# Values estimated by a neural network for real and hypothetical materials (not calculations)

When Au1 Fe4 Rh1 (space group #216) is calculated with ML-r2SCAN meta-GGA, the plasma frequency is 4.91 eV.

We ran ML-r2SCAN meta-GGA on Bi3 In1 La12 Pd20 (space group #74) and found that its plasma frequency is 2.01 eV.

We ran ML-r2SCAN meta-GGA on TaCrNiPt (space group Pmmm) and found that its plasma frequency is 4.34 eV.

When C4 Mg1 Y3 (space group #71) is calculated with ML-r2SCAN meta-GGA, the plasma frequency is 2.97 eV.

We ran ML-r2SCAN meta-GGA on Cu6 Ga4 Ir1 Rh3 Ta1 (space group #216) and found that its plasma frequency is 3.71 eV.

When Ni1 Sn2 Y3 (space group #62) is calculated with ML-r2SCAN meta-GGA, the plasma frequency is 1.55 eV.

We ran ML-r2SCAN meta-GGA on Eu3 N4 Ni4 Pd1 Sr2 (space group #166) and found that its plasma frequency is 2.00 eV.

When Ca1 Ir6 Sb6 (space group #71) is calculated with ML-r2SCAN meta-GGA, the plasma frequency is 3.20 eV.

We ran ML-r2SCAN meta-GGA on Ni3Ga2 (space group I4/mmm) and found that its plasma frequency is 5.78 eV.

We ran ML-r2SCAN meta-GGA on ordered Ta0.5Nb0.5Au2 (space group #65) and found that its plasma frequency is 4.96 eV.

We ran ML-r2SCAN meta-GGA on Al4 Hf1 Zn1 (space group #65) and found that its plasma frequency is 5.03 eV.

We ran ML-r2SCAN meta-GGA on Fe2 Ga2 Ir1 Ru1 Ti2 (space group #115) and found that its plasma frequency is 2.07 eV.

When Ca6 Pd5 (space group #176) is calculated with ML-r2SCAN meta-GGA, the plasma frequency is 2.76 eV.

We ran ML-r2SCAN, from the Fermi surface on La4AsN2 (space group P1) and found that its mean plasma frequency is 1.43 eV.

We ran ML-r2SCAN+rVV10 on La2 Sb3 V5 (space group #164) and found that its plasma frequency is 1.85 eV.

We ran ML-r2SCAN meta-GGA on Co6 Ir1 Pd1 (space group #38) and found that its plasma frequency is 5.23 eV.

When Ag1 Au2 Pb2 (space group #12) is calculated with ML-r2SCAN meta-GGA, the plasma frequency is 5.43 eV.

When TaMnAl (space group Imma) is calculated with ML-r2SCAN meta-GGA, the plasma frequency is 2.06 eV.

When Cu1 Hf2 Zn9 (space group #166) is calculated with ML-r2SCAN meta-GGA, the plasma frequency is 3.95 eV.

When La6 Ni2 Rh1 (space group #189) is calculated with ML-r2SCAN meta-GGA, the plasma frequency is 2.42 eV.

When Pd1 Te6 V1 (space group #2) is calculated with ML-r2SCAN+rVV10, the plasma frequency is 1.98 eV.

We ran ML-r2SCAN meta-GGA on Cu1 In3 La3 Ti2 (space group #189) and found that its plasma frequency is 1.63 eV.

We ran ML-r2SCAN meta-GGA on Au1 Ca8 Pt2 (space group #12) and found that its plasma frequency is 2.71 eV.

When Au2 In2 La1 (space group #139) is calculated with ML-r2SCAN meta-GGA, the plasma frequency is 5.39 eV.